Rough figures, taken from calculations and perturbed at random

## CaF2 [Fm-3m], Pt migration by the interstitial mechanism, fluorite-type, charge 0
approximate r2SCAN meta-GGA results
ΔE_m for 3D migration: 0.92 eV

## hexagonal La2O3 [#164], Ti hopping between interstitial positions, charge state +4
approximate r2SCAN meta-GGA results
remark: The lowest form's or the saddle's largest moves, in the smaller cell and then in HSE06, add up to over 0.8 Å, so HSE06's value is less sure
(0 0 1) in-plane migration barrier: 1.18 eV

## zircon-type ZrSiO4 [#141], C hopping between interstitial positions, charge state -2
approximate r2SCAN meta-GGA results
energy barrier for migration along [1 0 0]: 1.52 eV

## ordered zincblende Si0.5Ge0.5 [#216], Br hopping between interstitial positions, charge state -1
approximate r2SCAN meta-GGA results
ΔE_m for 3D migration: 1.51 eV